{"formula": "amorphous Zr46Al33Ti21 oxide", "xc": "ML-r2SCAN", "remark": "a learned potential made the glass", "static dielectric constant": 19.3}
{"formula": "trigonal SrLa6Sn5AsPt4", "sg": "P3m1, no. 156", "xc": "ML-r2SCAN", "heat of formation [eV atom⁻¹]": -1.17}
{"formula": "NbAu2 on CdTe(001)", "xc": "ML-r2SCAN", "areal energy density of the interface [J m-2]": 1.01}
{"formula": "Pnma MoO3(100) on I-42d CuGaSe2(110)", "xc": "ML-r2SCAN+rVV10", "remark": "this method failed a lab check", "work of separation per unit area [J m-2]": 0.35}
{"formula": "triclinic Ba3Sr3SeSO12", "sg": "P1, no. 1", "xc": "ML-GW (G0W0 from r2SCAN)", "predicted bandgap [eV]": 5.62}
{"formula": "ZrTi3N4", "sg": "Pm-3m", "case": "N migration by the vacancy mechanism, path: the easiest", "xc": "ML-r2SCAN on a learned potential's paths", "migration energy ΔEm [eV]": 2.67}
{"formula": "Cs3SbO3", "sg": "P213", "case": "(100) surface", "xc": "an ML model of the study of adsorption in HSE06+D4 (starting from r2SCAN's structures)", "E_ads of CO (HSE06+D4) [eV]": -0.73}
{"formula": "film of Fm-3m SrO(100) on R-3 MgTiO3(0001)", "xc": "ML-r2SCAN+rVV10", "remark": "this method failed a lab check", "work of separation per unit area [J m-2]": 1.31}
{"formula": "amorphous Si11As14Te62Se13", "xc": "an ML model of a learned potential", "mass density ρm [g/cc]": 4.95}
{"formula": "trigonal MgGaGeN3", "sg": "P3m1, no. 156", "xc": "ML-r2SCAN", "electron effective mass [m_0]": 0.208}
{"formula": "Si75Zn13H12 glass (mass density 2.484 g cm⁻³)", "xc": "ML-r2SCAN+rVV10", "remark": "a learned potential made the glass", "E-modulus [GPa]": 116}
{"formula": "tetragonal Hf8Si5P4S", "sg": "I-4m2, no. 119", "case": "(1 1 2) slab", "xc": "ML-r2SCAN", "surface formation energy [J m-2]": 1.51}
{"formula": "BaNi4O8", "sg": "R-3m", "case": "neutral Ba vacancy, Ba-rich", "xc": "ML-r2SCAN+U", "formation enthalpy [eV]": 8.41}
{"formula": "film of Pnma PtGe(011) on P21/c La2SiO5(010)", "xc": "ML-r2SCAN+rVV10", "remark": "this method failed a lab check", "work of separation per unit area [J m-2]": 0.90}
{"formula": "rhombohedral Hf3Sc4Ta2NiRu3", "sg": "R3m, no. 160", "xc": "ML-r2SCAN", "plasma frequency [eV]": 2.66}
{"formula": "hexagonal Na2Li2PdPtO6", "sg": "P63mc, no. 186", "xc": "ML-r2SCAN", "bulk modulus K [GPa]": 99}
{"formula": "monoclinic GaAl2P3 (gallium aluminum phosphide)", "sg": "Cc, no. 9", "case": "Na at the Al position", "xc": "ML-HSE06", "remark": "further charges may be stable", "(0/-) defect level above the top of the valence band [eV]": 0.50}
{"formula": "Im-3m V(110) on Pbam Ti9Se2(010)", "xc": "ML-r2SCAN+rVV10", "remark": "this method failed a lab check", "work of separation per unit area [J m-2]": 3.53}
{"formula": "Be4B/SiGe(110) stack", "xc": "ML-r2SCAN", "areal energy density of the interface [J m-2]": 1.40}
{"formula": "rhombohedral KNaLiAs (potassium sodium lithium arsenide)", "sg": "R3m, no. 160", "case": "As on the K site, at the chemical potential limit most favorable to the defect", "xc": "ML-r2SCAN+rVV10 with HSE06 band edges", "remark": "further charges may be stable", "defect formation energy E^f for a mid-gap Fermi level [eV]": 1.47}
{"formula": "orthorhombic ZrCr2B3 (zirconium chromium boride)", "sg": "Pnma, no. 62", "xc": "ML-r2SCAN", "bulk modulus K [GPa]": 221}
{"formula": "cubic Th3(BO3)4", "sg": "I-43d, no. 220", "case": "N at the O position", "xc": "ML-r2SCAN with HSE06 band edges", "remark": "further charges may be stable", "(0/-) defect level above the top of the valence band [eV]": 2.45}
{"formula": "Mg2SnS2Cl4", "sg": "P-3m1", "xc": "ML-r2SCAN+rVV10", "effective hole mass [m_0]": 2.24}
{"formula": "orthorhombic Ca-Ni-Rh compound CaNiRh4", "sg": "Cmcm, no. 63", "case": "(0 1 0) slab", "xc": "ML-RPBE", "DFT-RPBE adsorption energy E_ads of N [eV]": -0.48}
{"formula": "R-3m PtCoO2(11-20) on P21/c As2Se3(010)", "xc": "ML-r2SCAN+rVV10 with HSE06 band edges", "remark": "this method failed a lab check", "φBn [eV]": 1.17}
{"formula": "rhombohedral Ba2MgZn4Ge3 (barium magnesium zinc germanide)", "sg": "R-3m, no. 166", "xc": "ML-r2SCAN", "plasma frequency [eV]": 3.12}
{"formula": "double-layer CrGeTe3", "xc": "ML-r2SCAN+rVV10", "remark": "this method failed a lab check", "separation energy per unit area [J m-2]": 0.286}
{"formula": "amorphous Si38Se62", "xc": "ML-HSE06", "remark": "a learned potential made the glass", "predicted gap without tail states [eV]": 2.91}
{"formula": "orthorhombic Na5TaS4Cl2", "sg": "Amm2, no. 38", "case": "Ta–Na exchange defect, charge: 0", "xc": "ML-r2SCAN+rVV10", "formation energy of a close antisite pair [eV]": 3.62}
{"formula": "amorphous Ni35H40B25 at 2.007 g/cm³", "xc": "ML-r2SCAN+rVV10", "remark": "a learned potential made the glass", "E-modulus [GPa]": 132}
{"formula": "Ni(001) on YAlO3(010) (orthorhombic perovskite structure)", "xc": "ML-r2SCAN+rVV10", "remark": "this method failed a lab check", "interface separation energy [J m-2]": 2.36}
{"formula": "monoclinic CaTi2Al4O13 (calcium titanium aluminum oxide)", "sg": "C2, no. 5", "xc": "ML-r2SCAN", "effective hole mass [m_0]": 4.5}